# Estimates from a network trained on simulations for known or invented materials (not simulated directly)

With ML-r2SCAN, we obtain for amorphous SiLaOx (Si:La = 62:38) (remark: a learned potential made the glass) an energy of formation of -3.25 eV atom⁻¹.

With ML-r2SCAN, we obtain for amorphous SiLaOx (Si:La = 57:43) (remark: a learned potential made the glass) an energy of formation of -3.30 eV atom⁻¹.

Calculations on amorphous MgSiAlOx (Mg:Si:Al = 66:20:14) with ML-r2SCAN (remark: a learned potential made the glass) yield an energy of formation of -2.92 eV atom⁻¹.

With ML-r2SCAN, we obtain for amorphous Si82Ta15Y3 oxynitride with 12% N (remark: a learned potential made the glass) an energy of formation of -2.66 eV atom⁻¹.

Calculations on amorphous Si17Se52Te31 with ML-r2SCAN+D3 (remark: a learned potential made the glass) yield an energy of formation of -0.14 eV atom⁻¹.

With ML-r2SCAN, we obtain for amorphous Al-Mg-O-N (cation ratio Al:Mg = 84:16, N/(N+O) = 0.26) (remark: a learned potential made the glass) an energy of formation of -2.52 eV atom⁻¹.

Calculations on amorphous SiTaLaOx (Si:Ta:La = 37:34:29) with ML-r2SCAN (remark: a learned potential made the glass) yield an energy of formation of -3.19 eV atom⁻¹.

Calculations on amorphous Si-La-O-N (cation ratio Si:La = 81:19, N/(N+O) = 0.21) with ML-r2SCAN (remark: a learned potential made the glass) yield an energy of formation of -2.62 eV atom⁻¹.